NiSi2(111)/monolayer ZrS3 contact by ML-r2SCAN+rVV10 → unrelaxed work of separation 0.37 J/m²
GaB4Sb5 (Imm2), at 300 K by ML-r2SCAN+rVV10 → isotopically pure lattice thermal conductivity 80 W/(m K)
Y4Mg3Mn3Se4 (P-3m1) by ML-r2SCAN meta-GGA → mean linear thermal expansion at 300 K 14.8 ppm/K
LiPaCSe (R-3m, no. 166), C–Li exchange defect, charge: 0 by ML-r2SCAN meta-GGA → energy to exchange two nearby atoms 3.83 eV
Mg2V2O7 (P-1, no. 2) by ML-r2SCAN meta-GGA (remark: without LO-TO splitting) → highest zone-center phonon frequency 980 cm⁻¹
BiScO3/AgTaO3 heterojunction on a (001) SrHf0.75Ti0.25O3 substrate by an ML model of a dielectric-dependent hybrid with spin–orbit coupling (remark: this method failed a lab check) → hole barrier from the first layer into the second 0.08 eV
Cs2Te3 (Immm, no. 71) by ML-r2SCAN+rVV10, without spin-orbit coupling, over all directions → mean electron effective mass 0.37 electron masses
Ra3Po2Se (P-4, no. 81) by ML-r2SCAN+rVV10 → hole mass 0.97 m_e
SrPtAgGa2 (P4/nmm, no. 129) by ML-r2SCAN meta-GGA → formation energy -0.65 eV per atom
FrK2Sb(111) surface (Fm-3m, no. 225), from the bulk band edges by ML-r2SCAN meta-GGA → ionization potential 1.91 eV
CuHgBeYTe4 (I-4, no. 82) by ML-r2SCAN meta-GGA → predicted band gap 0.95 eV
Ge0.53125Si0.46875/Si0.21875Ge0.6875Sn0.09375 heterojunction on a (001) Si0.5Ge0.5 substrate by ML-HSE06 with spin–orbit coupling (remark: this method failed a lab check) → hole barrier from the first layer into the second -0.49 eV
Np7Ru3 (P63mc, no. 186) by ML-r2SCAN meta-GGA → shear modulus 32.9 GPa
B2Po2O7 (C2/m, no. 12), migration of the O vacancy, ion charge: -2, path: the easiest by ML-r2SCAN on a learned potential's paths → migration barrier 0.72 eV
GdSi/AlGaN2(0001) stack by ML-r2SCAN meta-GGA → interface energy 0.58 J/m²
Hf7Zr14Ni8Sn4Ir2 (P3m1, no. 156) by ML-r2SCAN+rVV10 → shear modulus 59 GPa